{"compound": "AuRhBr₆", "space_group": "R-3", "method": "ML-r²SCAN", "remark": "without LO-TO splitting", "highest Γ-point phonon frequency [cm^-1]": 239}
{"compound": "BeSnAs2", "space_group": "I-42d", "system": "Al on Sn's site", "method": "ML-r2SCAN with HSE06 band edges", "remark": "further charges may be stable", "(-/0) thermodynamic transition level above the valence band edge [eV]": 0.02}
{"compound": "Zr₄VRu₅", "space_group": "P4/mmm", "system": "(113) slab", "method": "an ML model of the study of adsorption in HSE06+D4 (starting from r2SCAN+rVV10's structures)", "HSE06-D4 Ead of O [eV]": -2.49}
{"compound": "amorphous Se₆₉Si₃₁", "method": "an ML model of a learned potential", "mass density (ρ) [g/cm³]": 3.05}
{"compound": "LaAgW₅Se₆S₆", "space_group": "Cc", "method": "ML-r²SCAN", "hole effective mass [m₀]": 1.38}
{"compound": "amorphous As₁₅Ge₃₅Se₅₀", "method": "ML-r2SCAN+rVV10", "remark": "a learned potential made the glass", "Young's modulus [GPa]": 24.2}
{"compound": "germanium/AlAsSb (6.25% Sb) heterojunction on Si₀.₆₈₇₅Ge₀.₃₁₂₅(001)", "method": "ML-HSE06+SOC", "remark": "this method failed a lab check", "Ev(Ge) - Ev(AlAs₀.₉₃₇₅Sb₀.₀₆₂₅) [eV]": 1.06}
{"compound": "SiP₂O₇", "space_group": "P6₃/m", "system": "point defect B_Si", "method": "ML-HSE06", "remark": "further charges may be stable", "(-/0) thermodynamic transition level above the valence band edge [eV]": 1.62}